Rough figures, taken from calculations and perturbed at random.

If you need the trap level Et − Ev (3+/+) for a carbon–titanium defect pair (C_O–Ti_Ga) in β-gallium(III) oxide, approximate DFT (r2SCAN) gives 1.48 eV.
Note on a silicon–fluorine defect pair (Si_Hf–Fᵢ) in monoclinic hafnia (remark: some electrons of Si_Hf–F_i(-3) may be the host's own; Si_Hf–F_i can rearrange into a lower defect): trap level Et − Ev (−/3−) with approximate PBE0 is 5.49 eV.
With the approximate DFT (r2SCAN) functional, the trap level Et − Ev (+/0) for F on S's site next to O on S's site in 2H-MoS2 (P63/mmc) works out to about 0.5 eV.
The trap level Et − Ev (0/−) for In on Ga's site next to Zn on Ga's site in beta-Ga2O3 (C2/m), according to approximate PBE0, is about 1.03 eV.
Next is Cl on O's site next to Mg on Zr's site in monoclinic ZrO2 (P21/c) (remark: the host may rearrange around Cl_O–Mg_Zr(+1)), where approximate DFT (r2SCAN) puts the trap level Et − Ev (3+/+) at 0.1 eV.
Approximate hybrid DFT (HSE06) predicts the trap level Et − Ev (4+/2+) for a carbon–magnesium defect pair (C_N–Mg_Ga) in wurtzite gallium nitride (P6₃mc) to be 1.14 eV.
With exchange and correlation described by approximate DFT (r2SCAN), the trap level Et − Ev (−/2−) for C on O's site next to Fe on Ga's site in β-Ga2O3 (C2/m) is 3.0 eV.
